Neural-network predictions for materials that may not exist (not calculations)

Formula & Symmetry & System & Theory & Remark & Result \\
\hline
AgGa$_2$PS$_2$ & I$\bar{4}$m2, no. 119 & silver vacancy defect, at the defect's most favorable μ limit & ML-r2SCAN+rVV10 with HSE06 band edges & further charges may be stable & formation energy with Fermi level in mid gap 0.14 eV \\
V$_4$MgC$_2$As & P$\bar{6}$m2, no. 187 & - & ML-DFT-r2SCAN & - & predicted band gap 0.00 eV \\
KCu$_3$Zr$_2$O$_6$ & P6$_3$/mcm, no. 193 & - & ML-DFT-r2SCAN & - & shear modulus 35.1 GPa \\
IrTe$_2$/Si(111) Schottky junction & - & - & ML-r2SCAN with HSE06 band edges & this method failed a lab check & electron barrier 0.56 eV \\
P42/mnm MgF2(100) on R-3m Ba3P2O8(0001) & - & - & ML-r2SCAN+rVV10 & this method failed a lab check & work of separation 0.19 J/m² \\
BaBiFe$_2$O$_5$ & P$\bar{1}$, no. 2 & - & ML-DFT-HSE06 & - & predicted band gap 1.71 eV \\
Hf$_2$MnV$_3$RuW$_{21}$ & P4/mmm, no. 123 & - & ML-DFT-r2SCAN & - & plasma frequency 4.68 eV \\
Y2Ni5P2 & R-3m & - & ML-DFT-r2SCAN & - & bulk modulus 148 GPa \\
Sc$_{10}$NbGa$_6$Re$_{24}$ & P4/m, no. 83 & - & ML-DFT-r2SCAN & - & shear modulus 95 GPa \\
a-Ga$_{18}$Ge$_{27}$Te$_{55}$ (at.%) & - & - & an ML model of a learned potential & - & density 5.24 g/cm³ \\
Sr$_2$MgWO$_6$ & R3, no. 146 & - & ML-r2SCAN+rVV10 & - & bulk modulus 136 GPa \\
amorphous Ge24Se60Te16 & - & - & ML-r2SCAN+rVV10 & a learned potential made the glass & formation energy -0.12 eV/atom \\
amorphous HfO$_2$/Sc$_3$Ir interface, with 4.5 O/nm² at the interface & - & - & ML-DFT-r2SCAN & a learned potential made the glass; this method failed a lab check & effective work function 3.41 eV \\
Ti$_3$ZnGa$_4$O$_{13}$ & Pm, no. 6 & - & ML-DFT-r2SCAN & - & electronic permittivity 4.63 \\
amorphous S oxynitride with 37% N & - & - & ML-DFT-r2SCAN & a learned potential made the glass & formation energy -1.37 eV/atom \\
(11$\bar{2}$) Ba$_2$RhCd surface & P1, no. 1 & - & an ML model of the study of adsorption in HSE06 (starting from r2SCAN's structures) & - & adsorption energy of C by HSE06 3.01 eV \\
Ni2Cu3O5 & Cmmm & - & ML-r2SCAN and HSE06 & - & electronic permittivity 5.80 \\
amorphous B39Si38Zr23 oxynitride with 50% N & - & - & ML-r2SCAN with HSE06's shift & a learned potential made the glass; this method failed a lab check & predicted Tauc gap 3.76 eV \\
Ti19Rh20 & Pmmm & - & ML-DFT-r2SCAN & - & bulk modulus 202 GPa \\
Ca$_2$Rh$_4$Tl$_3$Ge & P$\bar{4}$m2, no. 115 & - & ML-DFT-r2SCAN & - & plasma frequency 3.45 eV \\
(110) ScSr$_5$ surface & P4/mmm, no. 123 & - & ML-DFT-r2SCAN & - & work function 2.65 eV \\
NiSn2F6 & P-3 & - & ML-PBEsol+U & - & static dielectric constant 16.8 \\
(103) PdCu$_3$ surface & P4/mmm, no. 123 & - & ML-DFT-r2SCAN & - & surface energy 1.68 J/m² \\
Ba12Rh5Ag & C2/m & - & ML-DFT-r2SCAN & - & plasma frequency 1.89 eV \\